Estimated by a model fitted to DFT

{"formula": "Y5Ge3(0001)/silica(101) [P41212] stack", "xc": "ML-estimated r2SCAN+rVV10", "remark": "this method failed a lab check: work of separation", "work of separation [J/m^2]": 3.3}
{"formula": "niobium monoboride (111)/platinum silicide (011) stack", "xc": "ML-estimated r2SCAN+rVV10", "work of separation [J/m^2]": 3.2}
{"formula": "scandium monosilicide (001)/magnesium niobate (100) stack", "xc": "ML-estimated r2SCAN+rVV10", "remark": "this method failed a lab check: work of separation", "work of separation [J/m^2]": 1.5}
{"formula": "Fd-3m Si(111) on Fm-3m Na2O(111)", "xc": "ML-estimated r2SCAN+rVV10", "work of separation [J/m^2]": 1.1}
{"formula": "ilmenite-type magnesium titanate (0001)–gold(001) interface", "xc": "ML-estimated r2SCAN+rVV10", "remark": "this method failed a lab check: a work of adhesion's change between two substrates", "work of separation [J/m^2]": 0.8}
{"formula": "tantalum triselenide (001)/diiridium phosphide (110) stack", "xc": "ML-estimated r2SCAN+rVV10", "work of separation [J/m^2]": 1.5}
{"formula": "P63/mmc AuSn(10-11) on P42/ncm AuBr(001)", "xc": "ML-estimated r2SCAN+rVV10", "remark": "this method failed a lab check: work of separation", "work of separation [J/m^2]": 0.4}
{"formula": "AgMg(110) on ZrO2-ended BaZrO3(001) (cubic perovskite structure)", "xc": "ML-estimated r2SCAN+rVV10", "remark": "this method failed a lab check: a work of adhesion's change between two substrates", "work of separation [J/m^2]": 0.9}
{"formula": "nickel monoboride (111)/Nb3B2(100) stack", "xc": "ML-estimated r2SCAN+rVV10", "work of separation [J/m^2]": 4.2}
{"formula": "cobalt(II) oxide (100)/cesium oxide (10-14) stack", "xc": "ML-estimated r2SCAN+rVV10", "work of separation [J/m^2]": 0.8}
{"formula": "ruthenium aluminide (110)/gallium antimonide (110) stack", "xc": "ML-estimated r2SCAN+rVV10", "remark": "this method failed a lab check: work of separation", "work of separation [J/m^2]": 2.3}
{"formula": "TiGa3(101)/potassium fluoride (100) stack", "xc": "ML-estimated r2SCAN+rVV10", "remark": "this method failed a lab check: work of separation", "work of separation [J/m^2]": 0.3}